At the ML-r2SCAN level, W on N-terminated diamond(110) shows an interfacial energy per unit area (γ_int) of 5.07 J/m^2.
At the ML-r2SCAN level, InGaP₂(110) contacted by V₂C shows an interfacial energy per unit area (γ_int) of 1.21 J/m^2.
At the ML-r2SCAN level, GaP(001) contacted by NiAl shows an interfacial energy per unit area (γ_int) of 1.26 J/m^2.
At the ML-r2SCAN level, ZrIr2 on ZnSe(001) shows an interfacial energy per unit area (γ_int) of 0.69 J/m^2.
According to ML-r2SCAN, V3Sn on ZnTe(110) has an interfacial energy per unit area (γ_int) of 1.10 J/m^2.
At the ML-r2SCAN level, Ti2Ga3 on GaN(0001) shows an interfacial energy per unit area (γ_int) of 0.54 J/m^2.
At the ML-r2SCAN level, InGaAs₂(110) contacted by Lu₃Si₅ shows an interfacial energy per unit area (γ_int) of 0.04 J/m^2.
According to ML-r2SCAN, F-terminated diamond(110) contacted by Lu has an interfacial energy per unit area (γ_int) of -5.79 J/m^2.
According to ML-r2SCAN, Si(110) contacted by YSb, with segregated Pt has an interfacial energy per unit area (γ_int) of 0.44 J/m^2.
According to ML-r2SCAN, InAlAs₂(001) contacted by VSi₂ has an interfacial energy per unit area (γ_int) of 1.68 J/m^2.
At the ML-r2SCAN level, Ge(111) contacted by ScSb shows an interfacial energy per unit area (γ_int) of 0.40 J/m^2.
At the ML-r2SCAN level, H-terminated diamond(001) contacted by LaSi shows an interfacial energy per unit area (γ_int) of 1.13 J/m^2.
At the ML-r2SCAN level, InGaAs₂(110) contacted by WSi₂ shows an interfacial energy per unit area (γ_int) of 1.89 J/m^2.
At the ML-r2SCAN level, AlSb(110) contacted by Ti₃Au shows an interfacial energy per unit area (γ_int) of 0.60 J/m^2.
According to ML-r2SCAN, GaP(110) contacted by SrGe has an interfacial energy per unit area (γ_int) of -0.01 J/m^2.
According to ML-r2SCAN, Ni3Sn4 on Ge(001) has an interfacial energy per unit area (γ_int) of 0.81 J/m^2.
At the ML-r2SCAN level, 3C-SiC(110) contacted by Pt₂Sn₃ shows an interfacial energy per unit area (γ_int) of 1.88 J/m^2.
At the ML-r2SCAN level, c-BN(110) contacted by Nb₆C₅ shows an interfacial energy per unit area (γ_int) of 4.02 J/m^2.
According to ML-r2SCAN, BP(001) contacted by WSi₂ has an interfacial energy per unit area (γ_int) of 2.04 J/m^2.
At the ML-r2SCAN level, Ni2Ge on Si(111) shows an interfacial energy per unit area (γ_int) of 0.07 J/m^2.
According to ML-r2SCAN, Ga₂AsP(110) contacted by Ni₅Ga₃ has an interfacial energy per unit area (γ_int) of 0.99 J/m^2.
At the ML-r2SCAN level, c-BN(110) contacted by La₃In shows an interfacial energy per unit area (γ_int) of 2.27 J/m^2.
At the ML-r2SCAN level, GaAs(001) contacted by LaSi shows an interfacial energy per unit area (γ_int) of -0.82 J/m^2.
According to ML-r2SCAN, SiGe(110) contacted by HfOs has an interfacial energy per unit area (γ_int) of 1.00 J/m^2.